Output of a DFT surrogate for possibly hypothetical materials (not first-principles results).

Formula, Functional, Remark, Schottky barrier height for electrons [eV]
ML MoTe₂ contacted by Rh (110), ML-r²SCAN+rVV10 with HSE06 band edges, this method failed a lab check, 0.76
ML GaTe contacted by Ir (110), ML-r²SCAN+rVV10 with HSE06 band edges, this method failed a lab check, 0.85
ML BiOI contacted by NiAl (110), ML-r²SCAN+rVV10 with HSE06 band edges, this method failed a lab check, -0.17
ML SnS contacted by In (101), ML-r²SCAN+rVV10 with HSE06 band edges, this method failed a lab check, 0.76
ML Bi₂Te₃ contacted by Co (0001), ML-r²SCAN+rVV10 with HSE06 band edges, this method failed a lab check, -0.82
ML GaS contacted by Mg (10-10), ML-r²SCAN+rVV10 with HSE06 band edges, this method failed a lab check, 0.35
ML WSSe (S side down) contacted by Zn (10-10), ML-r²SCAN+rVV10 with HSE06 band edges, this method failed a lab check, 0.50
monolayer α-In2Se3 (octahedral In down) on NiAl(110), ML-r²SCAN+rVV10 with HSE06 band edges, this method failed a lab check, -0.15
ML Sb₂Te₃ contacted by TiC (100), ML-r²SCAN+rVV10 with HSE06 band edges, this method failed a lab check, 0.01
ML HfS₂ contacted by PtTe₂, ML-r²SCAN+rVV10 with HSE06 band edges, this method failed a lab check, 0.25
ML BiOI contacted by Pt (100), ML-r²SCAN+rVV10 with HSE06 band edges, this method failed a lab check, -0.25
monolayer phosphorene on Pt(111), ML-r²SCAN+rVV10 with HSE06 band edges, this method failed a lab check, 0.37
ML WSSe (Se side down) contacted by Ti₂CCl₂, ML-r²SCAN+rVV10 with HSE06 band edges, this method failed a lab check, 1.45
monolayer MoSe2 on VSe2, ML-r²SCAN+rVV10 with HSE06 band edges, this method failed a lab check, 1.28
ML BiOBr contacted by Cd (10-10), ML-r²SCAN+rVV10 with HSE06 band edges, this method failed a lab check, -0.39
ML MoSi₂N₄ contacted by PtTe, ML-r²SCAN+rVV10 with HSE06 band edges, this method failed a lab check, 1.08
ML PdSe₂ contacted by PdBi₂, ML-r²SCAN+rVV10 with HSE06 band edges, this method failed a lab check, 0.62
ML phosphorene contacted by MoSi₂ (110), ML-r²SCAN+rVV10 with HSE06 band edges, this method failed a lab check, 0.50
monolayer arsenene on TaC(100), ML-r²SCAN+rVV10 with HSE06 band edges, this method failed a lab check, 0.29
ML Sb₂Te₃ contacted by Pd (100), ML-r²SCAN+rVV10 with HSE06 band edges, this method failed a lab check, 0.03
ML WSSe (Se side down) contacted by RuAl (110), ML-r²SCAN+rVV10 with HSE06 band edges, this method failed a lab check, 1.00
ML PdS₂ contacted by PtTe, ML-r²SCAN+rVV10 with HSE06 band edges, this method failed a lab check, 0.83
ML SnS contacted by Cr (110), ML-r²SCAN+rVV10 with HSE06 band edges, this method failed a lab check, 0.96
monolayer GaSe on Mo(110), ML-r²SCAN+rVV10 with HSE06 band edges, this method failed a lab check, 0.95
ML MoSe₂ contacted by Mg (10-10), ML-r²SCAN+rVV10 with HSE06 band edges, this method failed a lab check, 0.50
ML ZrS₃ contacted by Cu (100), ML-r²SCAN+rVV10 with HSE06 band edges, this method failed a lab check, 0.25
ML PtTe₂ contacted by Au (100), ML-r²SCAN+rVV10 with HSE06 band edges, this method failed a lab check, 0.79
ML SnSe contacted by ZrSiSe, ML-r²SCAN+rVV10 with HSE06 band edges, this method failed a lab check, 1.40
ML ZrS₃ contacted by MoSi₂ (110), ML-r²SCAN+rVV10 with HSE06 band edges, this method failed a lab check, 0.10
ML PtSe₂ contacted by Ni (100), ML-r²SCAN+rVV10 with HSE06 band edges, this method failed a lab check, 1.11
ML antimonene contacted by Ta (111), ML-r²SCAN+rVV10 with HSE06 band edges, this method failed a lab check, 1.21